compound & space group & case & theory & remark & result \\
\hline
triclinic C10H14CdN4O4 & No. 2 & - & ML-HSE06 & - & predicted band gap 5.23 eV \\
InMoO3 & R32 & - & ML-r²SCAN+U & - & shear modulus 63 GPa \\
crystalline Nb3Zr/Al2O3 gate stack, interfacial oxygen 2 nm⁻² & - & - & ML-r²SCAN & a learned potential made the glass & unrelaxed work of separation 2.70 J/m² \\
6H-SiC(0001) covered by AuGa2 & - & - & ML-r²SCAN & - & interface energy 1.60 J/m² \\
rhombohedral Cs2AgScCl6 (cesium silver scandium chloride) & No. 148 & - & ML-r²SCAN+rVV10 & - & hole mass 2.02 m_e \\
β-Al0.75In0.5Ga0.75O3/β-AlGaO3 heterojunction, coherently strained to (−201)-oriented β-Al2O3 & - & - & an ML model of a dielectric-dependent hybrid+SOC & this method failed a lab check & hole barrier from the first layer into the second 0.61 eV \\
monoclinic Al2 Mg1 S6 Si1 & No. 14 & - & ML-r²SCAN & - & static dielectric constant 7.5 \\
crystalline Zr3TiN4 on amorphous HfO2 & - & - & ML-r²SCAN & a learned potential made the glass & unrelaxed work of separation 2.15 J/m² \\
tetragonal Rb3CdBr5 (rubidium cadmium bromide) & No. 140 & - & ML-HSE06 & - & predicted band gap 4.15 eV \\
monoclinic Fe6 Ge1 Se17 & No. 9 & - & ML-r²SCAN and r²SCAN+rVV10 & - & static dielectric constant 19.0 \\
monoclinic B4 Ba2 Ce1 Mo3 O15 & No. 5 & - & ML-r²SCAN+U and HSE06 & - & electronic permittivity 4.13 \\
gold (Au) & - & dilute-limit Mn incorporation & ML-r²SCAN & - & heat of solution from its element -0.88 eV \\
triclinic scandium vanadate (ScVO4) & No. 2 & (01-1) surface & ML-r²SCAN+U & - & ionization energy 7.67 eV \\
rhombohedral Li4Al20O31 (lithium aluminum oxide) & No. 146 & neutral aluminum vacancy (VAl), at the Al-rich extreme & ML-r²SCAN & - & formation energy 3.41 eV \\
trigonal potassium hexafluorotitanate (K2TiF6) & No. 164 & - & ML-r²SCAN & - & electron effective mass 29 electron masses \\
cubic intermetallic Co2GaSn (211) surface & No. 225 & - & ML-r²SCAN & - & adsorption energy of NH3 by r2SCAN -0.82 eV \\
Ge11Si19As21Te44Se5 glass & - & - & an ML model of a learned potential & - & density 4.57 g/cm³ \\
1L SnSe2/Cr(110) interface & - & - & ML-r²SCAN+rVV10 & - & unrelaxed work of separation 6.41 J/m² \\
orthorhombic bismuth thiophosphate (BiPS4) & No. 73 & zirconium incorporated on the bismuth sublattice (ZrBi) & ML-HSE06 & further charges may be stable & transition level above valence band (+1/0) 2.15 eV \\
tetragonal intermetallic TaBePt12Rh4 & No. 136 & - & ML-r²SCAN & - & plasma frequency 4.28 eV \\
(Ta2O5)0.325(HfO2)0.411(SiO2)0.265 glass & - & - & ML-r²SCAN+rVV10 & a learned potential made the glass & Young's modulus 94 GPa \\
monolayer MoTe2 on Zn(10-10) & - & - & ML-r²SCAN+rVV10 & - & unrelaxed work of separation 0.43 J/m² \\
PbLa2O5 & Pnma & - & ML-r²SCAN & - & predicted band gap 1.96 eV \\
rhombohedral lithium tantalate (LiTaO3) & No. 148 & (0001) surface & ML-r²SCAN & - & surface energy 0.41 J/m² \\